Machine-learning estimates, not calculations

ML-estimated r²SCAN+rVV10 predicts that Pmc21 InGaN2(010) [wurtzite (10-10)] on F-43m ZnS(100) has a work of separation of 1.62 J/m².
ML-estimated r²SCAN+rVV10 predicts that the PaAs<sub>2</sub>(001) [P4/nmm]/ZnAs(010) [Pbca] interface (remark: this method failed a lab check: work of separation) has a work of separation of 0.9 J/m².
ML-estimated r²SCAN+rVV10 predicts that the MnAl(201) [P4/mmm]/AgCuS(110) [Cmcm] interface (remark: this method failed a lab check: work of separation) has a work of separation of 2.05 J/m².
ML-estimated r²SCAN+rVV10 gives the NdGa<sub>2</sub>(0001) [P6/mmm]/Nb<sub>3</sub>Te(111) [Pm-3n] interface a work of separation of 3.2 J/m².
ML-estimated r²SCAN+rVV10 gives the La<sub>2</sub>O<sub>3</sub>(0001) [P-3m1]/Ge<sub>2</sub>ON<sub>2</sub>(100) [Cmc2<sub>1</sub>] interface a work of separation of 2.15 J/m².
ML-estimated r²SCAN+rVV10 gives R3m InSe(0001) on Fm-3m SrF2(111) a work of separation of 0.31 J/m².
ML-estimated r²SCAN+rVV10 gives the HoMg(100) [Pm-3m]/NaCl(110) [Fm-3m] interface (remark: this method failed a lab check: work of separation) a work of separation of 0.71 J/m².
ML-estimated r²SCAN+rVV10 predicts that I4/mcm Ni2B(211) on Fm-3m CoSi2(110) has a work of separation of 4.15 J/m².
ML-estimated r²SCAN+rVV10 predicts that the GeTe(111) [Fm-3m]/InSe(0001) [P-6m2] interface has a work of separation of 0.33 J/m².
ML-estimated r²SCAN+rVV10 gives the BaMoO<sub>3</sub>(100) [Pm-3m]/CuScO<sub>2</sub>(11-20) [P6<sub>3</sub>/mmc] interface (remark: this method failed a lab check: work of separation) a work of separation of 1.53 J/m².
ML-estimated r²SCAN+rVV10 predicts that I4/mmm ZrH2(101) on Cmcm ZrSi2(021) has a work of separation of 2.64 J/m².
ML-estimated r²SCAN+rVV10 gives the RbLaO<sub>2</sub>(10-14) [R-3m]/ScPtSb(110) [F-43m] interface a work of separation of 0.84 J/m².
ML-estimated r²SCAN+rVV10 predicts that P63/mmc Zr(10-10) on Fm-3m GdSb(100) has a work of separation of 2.61 J/m².
ML-estimated r²SCAN+rVV10 predicts that the TiGe<sub>2</sub>(010) [Fddd]/LiPb(11-20) [R-3m] interface has a work of separation of 1.14 J/m².
ML-estimated r²SCAN+rVV10 predicts that the LaCd(111) [Pm-3m]/WN(10-10) [P-6m2] interface has a work of separation of 2.16 J/m².
ML-estimated r²SCAN+rVV10 gives the ZrSi(010) [Cmcm]/GeSe(001) [Pnma] interface (remark: this method failed a lab check: work of separation) a work of separation of 0.81 J/m².